Machine-learning estimates, not calculations

{"formula": "cubic Li2AgSb(100) deposited on tetragonal CdZnTe2(100) [zincblende (110)]", "xc": "estimated r²SCAN+rVV10", "work of separation per unit area [J/m2]": 0.73}